{"compound": "Tl₂N₂O₆", "space_group": "Immm, no. 71", "method": "ML-r2SCAN meta-GGA", "shear modulus [GPa]": 8.3}
{"compound": "RbGd₂AsPbO₇", "space_group": "C2/m, no. 12", "method": "ML-r2SCAN meta-GGA", "shear modulus [GPa]": 37.2}
{"compound": "Sc3Ir4Ga", "space_group": "Pmmm", "method": "ML-r2SCAN meta-GGA", "shear modulus [GPa]": 88}
{"compound": "Cs₄K₆Pd₅O₁₀", "space_group": "P3m1, no. 156", "method": "ML-r2SCAN meta-GGA", "shear modulus [GPa]": 15.1}
{"compound": "Ca₆Fe₅O₁₅", "space_group": "P1, no. 1", "method": "ML-r2SCAN+U", "shear modulus [GPa]": 67}
{"compound": "Sc2Pt3AuLi4", "space_group": "P-6", "method": "ML-r2SCAN meta-GGA", "shear modulus [GPa]": 28.5}
{"compound": "Cs₃HgAt₄", "space_group": "R3̄m, no. 166", "method": "ML-r2SCAN+rVV10", "shear modulus [GPa]": 4.54}
{"compound": "VRhSi4", "space_group": "C2/m", "method": "ML-r2SCAN meta-GGA", "shear modulus [GPa]": 121}